crystal	symmetry	theory	result
Sn3HfW2	#99	ML-r2SCAN	states at Fermi level 0.422 per eV per atom
KYS2O8	#148	ML-HSE06	predicted least direct gap 7.78 eV
Rh2Hg6GaPrCa	#62	ML-r2SCAN	widest phonon gap 12 cm-1
Na (110) on top of ZnO (11−20) (wurtzite type)	-	ML-r2SCAN+rVV10	spacing 1.79 Å
VCu3S4	#42	ML-HSE06	predicted least direct gap 1.79 eV
HfBaTe2	#194	ML-r2SCAN	volume 31.7 Å³/atom
Mn21O40	#1	ML-r2SCAN+rVV10	isochoric specific heat at 298 K 0.591 J/(g K)
AlMg3P7	#11	ML-HSE06	predicted least direct gap with spin-orbit coupling 1.74 eV